Properties predicted by machine learning for known or invented materials

ML-r²SCAN+rVV10 on a learned potential's paths gives tin vacancy diffusion in SnSe (#62) (ion charge: 2, path: the easiest) a migration energy barrier of 0.82 eV.
ML-r²SCAN+U predicts that Sr₅Ba₃CoFe₇O₂₄ (#8) has a predicted bandgap of 0.00 eV.
ML-r²SCAN+D3 predicts that amorphous Ge₀.₁₁Si₀.₄₁Sb₀.₂₂S₀.₂₆ (remark: a learned potential made the glass) has a ΔE_f of -0.14 eV per atom.
ML-DFT-r2SCAN predicts that TlMoO₃ (#221) has an electrical resistivity at 300 K of 19.9 μΩ cm.
ML-r²SCAN+rVV10 with HSE06 band edges gives gold(111) bonded to tantalum pentoxide (111) (B-type pentoxide type) a barrier height Φ_Bn of 1.64 eV.
ML-r²SCAN+rVV10 predicts that amorphous As₀.₂₁Te₀.₆₉S₀.₁ (remark: a learned potential made the glass) has an energy of formation of 0.11 eV per atom.
ML-DFT-r2SCAN gives ZrYO₄ (#8) a predicted bandgap of 3.29 eV.
ML-r²SCAN with hybrid band edges gives the gallium nitride–Sn₀.₉Al₀.₁O₁.₉₅ interface (remark: a learned potential made the glass; this method failed a lab check) an electron tunneling barrier of -1.05 eV.
ML-DFT-r2SCAN gives Zr-doped Al at 650 K a GB segregation free energy of -0.43 eV.
ML-r²SCAN+rVV10 gives Mg5CaTe6 (C2/m) a hole effective mass of 0.59 mₑ.
ML-DFT-r2SCAN predicts that La₄PdGa (#15) has a Drude plasma frequency of 2.22 eV.
ML-DFT-r2SCAN predicts that Rb₄As₂S₆·6H₂O (#14) has a predicted bandgap of 3.17 eV.
ML-r²SCAN+rVV10 with HSE06 band edges gives a Ba(Hg) center in BaHgSe (#194) (remark: further charges may be stable) a (−/0) thermodynamic transition level above the valence band edge of 1.15 eV.
ML-DFT-r2SCAN gives a (100)-oriented surface of Au₂Hf₂O₅ (#123) a γ_surf of 0.60 J m-2.
ML-DFT-HSE06 predicts that RbNiC₆Br₄O (#19) has a clamped-ion dielectric permittivity ε(∞) of 3.32.
ML-DFT-HSE06 predicts that IrAs3O9 (Cc) has a predicted bandgap of 2.56 eV.
ML-DFT-HSE06 predicts that a Taᵢ center in Ag₃TaTe₄ (#215) (remark: further charges may be stable) has a (0/+) thermodynamic transition level above the valence band edge of 0.99 eV.
ML-DFT-r2SCAN gives La3IrIn3Co2 (P-62m) a predicted bandgap of 0.00 eV.
ML-DFT-r2SCAN predicts that a (112̄0)-oriented surface of B₆WO₁₂ (#168) has an E_vac − E_VBM of 7.97 eV.
ML-DFT-r2SCAN gives a (010)-oriented surface of AgMgGe₂₂O₄₆ (#2) a γ_surf of 1.18 J m-2.
ML-DFT-r2SCAN gives a dilute Pt impurity in face-centered cubic Al a ΔH_sol (elemental solute reference) of -2.11 eV.
ML-HSE06+SOC gives the junction between HgₓMg₁₋ₓSe (x = 0.5) and In₀.₅Ga₀.₅As₀.₈₇₅P₀.₁₂₅, coherently strained to (001)-oriented InP (remark: this method failed a lab check) a conduction band offset of In₀.₅Ga₀.₅As₀.₈₇₅P₀.₁₂₅ with respect to Hg₀.₅Mg₀.₅Se of 0.12 eV.
ML-r²SCAN+U gives Na₃Si₄Ni₄Ru₂O₂₃ (#2) a heat of formation of -1.81 eV per atom.
ML-r²SCAN+rVV10 with HSE06 band edges gives cobalt(0001) bonded to BaO-ended barium titanate (001) (cubic perovskite type) a barrier height Φ_Bn of 1.38 eV.
ML-DFT-r2SCAN gives RbBSe₃ (#14) a clamped-ion dielectric permittivity ε(∞) of 4.61.
ML-r²SCAN+rVV10 gives tetrairon nitride (111) [Pm3̄m] on top of titanium nitride (100) [Fm3̄m] (remark: this method failed a lab check) an ideal work of separation (W_sep) of 2.97 J m-2.
ML-DFT-r2SCAN predicts that Sc₃CrC₂N₂ (#194) has a bulk elastic modulus of 209 GPa.
ML-DFT-r2SCAN gives Mg₄Si₂O₇(OH)₂·H₂O (#44) an ε_s of 5.27.
an ML model of a dielectric-dependent hybrid+SOC gives the junction between β-(AlₓGa₁₋ₓ)₂O₃ (x = 0.375) and β-AlGaO₃, coherently strained to (001)-oriented β-Al₀.₂₅Ga₁.₇₅O₃ (remark: this method failed a lab check) a conduction band offset of β-AlGaO₃ with respect to β-Al₀.₇₅Ga₁.₂₅O₃ of 0.28 eV.
ML-DFT-r2SCAN gives Y₂In₃N₅ (#10) a predicted bandgap of 0.71 eV.
ML-DFT-r2SCAN predicts that MgSc₂S₄ (#227) (remark: without LO-TO splitting) has a highest phonon wavenumber at q = 0 (without LO–TO splitting) of 378 cm-1.
ML-r²SCAN+U predicts that Be4NiO5 (Pmn21) has a predicted bandgap of 2.67 eV.